Formula & Theory & Remark & Conduction band offset (insulator relative to the semiconductor) [eV] \\
\hline
amorphous La0.9Zn0.1O1.45 on GaN & ML-r²SCAN with hybrid band edges & a learned potential made the glass; this method failed a lab check & 1.59 \\
film of Mg0.7Hf0.3O1.3 on AlGaAs2 & ML-r²SCAN with hybrid band edges & a learned potential made the glass; this method failed a lab check & 1.15 \\
film of Al0.6B0.4O1.5 on ML MoS2 & ML-r²SCAN with hybrid band edges & a learned potential made the glass; this method failed a lab check & 2.68 \\
film of Nd2Zr2O7 on GaSb & ML-r²SCAN with hybrid band edges & a learned potential made the glass; this method failed a lab check; 4f levels left out & 2.10 \\
amorphous Sn0.7P0.3O1.65 on GaN & ML-r²SCAN with hybrid band edges & a learned potential made the glass; this method failed a lab check & 0.63 \\
film of Ti0.7La0.3O1.85 on GaP & ML-r²SCAN with hybrid band edges & a learned potential made the glass; this method failed a lab check & 0.50 \\
film of Ta2Hf2O9 on 4H-SiC & ML-r²SCAN with hybrid band edges & a learned potential made the glass; this method failed a lab check & 0.52 \\
amorphous Zr0.7Nb0.3O2.15 on GaP & ML-r²SCAN with hybrid band edges & a learned potential made the glass; this method failed a lab check & 0.50 \\
film of Ba0.9Ge0.1O1.1 on ML WS2 & ML-r²SCAN with hybrid band edges & a learned potential made the glass; this method failed a lab check & 2.63 \\
film of MgO on AlGaAs2 & ML-r²SCAN with hybrid band edges & a learned potential made the glass; this method failed a lab check & 0.79 \\
film of Ge0.9Ta0.1O2.05 on GaN & ML-r²SCAN with hybrid band edges & a learned potential made the glass; this method failed a lab check & 1.10 \\
film of Ta0.6Zn0.4O1.63N0.18 on 4H-SiC & ML-r²SCAN with hybrid band edges & a learned potential made the glass; this method failed a lab check & 0.22 \\
film of Ga0.8Ba0.2O1.4 on 4H-SiC & ML-r²SCAN with hybrid band edges & a learned potential made the glass; this method failed a lab check & -0.60 \\
amorphous Y0.5Zr0.5O1.5N0.17 on InAs & ML-r²SCAN with hybrid band edges & a learned potential made the glass; this method failed a lab check & 2.92 \\
film of Ta0.9Ga0.1O2.4 on GaN & ML-r²SCAN with hybrid band edges & a learned potential made the glass; this method failed a lab check & 1.31 \\
film of B2Ca2O5 on InGaSb2 & ML-r²SCAN with hybrid band edges & a learned potential made the glass; this method failed a lab check & 3.61 \\